According to ML-r2SCAN, the (10-11) face of mercury cerium carbide HgCe3C2 [No. 194] has a surface energy of 0.87 J/m2.

According to ML-r2SCAN, Ir3Ta deposited on a-Al2O3, interfacial oxygen 2 nm⁻² (remark: a learned potential made the glass) has an ideal work of separation with unrelaxed surfaces of 2.37 J/m2.

According to ML-r2SCAN, the thallium aluminum sulfide Tl3Al5S8 [No. 89] has a formation enthalpy of -1.05 eV atom⁻¹.

According to ML-r²SCAN with HSE06's shift, amorphous silicon aluminum oxynitride (Si0.9Al0.1O0.995N0.636) (remark: a learned potential made the glass; this method failed a lab check) has an estimated optical band gap (Tauc) of 5.41 eV.

At the ML-r²SCAN+rVV10 level, C12H19NO2 [No. 9] shows a conduction-band effective mass of 6.9 mₑ.

At the ML-r²SCAN+rVV10 level, the lithium rhodium telluride LiRh2Te4 [No. 187] shows a bulk modulus B of 58 GPa.

According to ML-r2SCAN, amorphous La51Y39Si10 oxide (remark: a learned potential made the glass) has an estimated bandgap with tail states of 3.99 eV.

At the ML-r2SCAN level, MgIn deposited on AlSb (001) shows an interfacial energy of 0.28 J/m2.

According to ML-r2SCAN, the (001) face of Ba-Ni-Pd-Ru compound Ba8Ni3PdRu12 [No. 123] has an electron work function of 2.14 eV.

At the ML-r2SCAN level, the magnesium nitride MgN2 [No. 96] shows a m_h of 3.5 mₑ.

At the ML-HSE06 level, Cd2O(O2) [P21/c] shows an estimated energy band gap of 1.91 eV.

According to ML-HSE06 + spin-orbit coupling, Hg0.5Cd0.5S/InP on In0.25Al0.75As(001) (remark: this method failed a lab check) has a barrier height for holes going from Hg0.5Cd0.5S to InP of -0.48 eV.

According to ML-r²SCAN+rVV10 with HSE06 band edges, a film of Pmmn TaNi3 (001) on R-3 NaBiO3 (0001) (remark: this method failed a lab check) has a Schottky barrier height for electrons of -0.76 eV.

According to ML-r²SCAN with HSE06 band edges, PdSn on In2AsP(110) (remark: this method failed a lab check) has a Schottky barrier height for electrons of 0.02 eV.

At the ML-GW (G₀W₀@r²SCAN) level, Br1 Cd1 O2 Sb1 [No. 63] shows an estimated energy band gap of 3.71 eV.

At the ML-r2SCAN level, the Tm-Mg-Al-Fe compound Tm5Mg24AlFe4 [No. 217] shows a bulk modulus B of 46.4 GPa.